Surrogate-model predictions

Within surrogate r²SCAN+rVV10, the tetragonal Mo2N(001)/tetragonal Hf3Te2(001) interface is found to have a work per unit area to separate the interface into two free surfaces of 0.9 J m⁻².
Within surrogate r²SCAN+rVV10, the cubic CoGa(110)/P-Ti3AlC(111) interface is found to have a work per unit area to separate the interface into two free surfaces of 3.9 J m⁻².
Within surrogate r²SCAN+rVV10, Ti(0001) on fluorite-structured PbF2(111) (remark: this method failed a lab check: a work of adhesion's change between two substrates) is found to have a reversible work per unit area to separate the interface into two free surfaces of 2.2 J m⁻².
the monoclinic TaAs2(10-1)/B35 CoSn(0001) interface was studied in surrogate r²SCAN+rVV10, where its work per unit area to separate the interface into two free surfaces equals 2.5 J m⁻².
P63/mmc Ti2GaN(0001) on Fm-3m PtSn2(110) was studied in surrogate r²SCAN+rVV10, where its work per unit area to separate the interface into two free surfaces equals 3.3 J m⁻².
Al(111) on fluorite-structured CdF2(110) was studied in surrogate r²SCAN+rVV10 (remark: this method failed a lab check: a work of adhesion's change between two substrates), where its reversible work per unit area to separate the interface into two free surfaces equals 1.4 J m⁻².
the face-centered cubic Pd(100)/tetragonal Ti5Te4(110) interface was studied in surrogate r²SCAN+rVV10, where its work per unit area to separate the interface into two free surfaces equals 2.5 J m⁻².
the L12 Ni3Si(110)/SiC(110) [F-43m] interface was studied in surrogate r²SCAN+rVV10 (remark: this method failed a lab check: work of separation), where its work per unit area to separate the interface into two free surfaces equals 3.9 J m⁻².